Estimated by a model fitted to DFT

Calculations on interstitial fluorine (Fᵢ) diffusion in 3C-SiC (singly positive) with surrogate r2SCAN yield a migration barrier of 2.4 eV.

With estimated r2SCAN, we obtain for Ge migration by the interstitial mechanism in InP (F-43m) (zinc-blende, charge +4) a migration barrier of 1.87 eV.